Compound  Space group  Theory  Minimum plasma frequency [eV]
CuGe2SrZn  I-4m2, No. 119  ML-DFT-r2SCAN  4.46
Gd3Cu2Au4  C2/m  ML-DFT-r2SCAN  3.68
Fe20Hf3Ni  P1, No. 1  ML-DFT-r2SCAN  3.08
Al3La2P5V2W8  Ibam, No. 72  ML-DFT-r2SCAN  1.82
Ga2Mn3Ni3  R3m, No. 160  ML-DFT-r2SCAN  3.51
Sc3TiGaAl2Ge2  Amm2  ML-DFT-r2SCAN  1.90
CuLa2Rh  P2_1/m, No. 11  ML-DFT-r2SCAN  3.36
GdP2Ta2  I4/mmm, No. 139  ML-DFT-r2SCAN  3.39
Mn2Co3Zn3  Pmmm  ML-DFT-r2SCAN  4.63
AuGa4Ni5  P4/mmm, No. 123  ML-DFT-r2SCAN  5.37
Ta3Ni8Pt  C2  ML-DFT-r2SCAN  2.10
Al2LuTi  R3m, No. 160  ML-DFT-r2SCAN  2.21
La3TeO7  Cmcm  ML-DFT-r2SCAN  0.31
La6PtZn2  P-62m, No. 189  ML-DFT-r2SCAN  2.07
Ag2TiZr2  Cmmm, No. 65  ML-DFT-r2SCAN  2.65
Mg3PdZn3  C2/m, No. 12  ML-DFT-r2SCAN  4.94
CaSc2Sn  P2_1/m, No. 11  ML-DFT-r2SCAN  1.23
Sc4Zn2Ga5  P2/m  ML-DFT-r2SCAN  3.37
CdNb2Ru3  P-3m1, No. 164  ML-DFT-r2SCAN  1.81
Sc4Sn5Ge2  P2/m  ML-DFT-r2SCAN  2.95
La8Zn2Ga2Cu6Ni3Pt  Pmm2  ML-DFT-r2SCAN  2.06
RuSb2Sc6  R-3m, No. 166  ML-DFT-r2SCAN  1.89
AuHfZnZr  Amm2, No. 38  ML-DFT-r2SCAN  2.67
La2ZnAgSn  I212121  ML-DFT-r2SCAN  1.90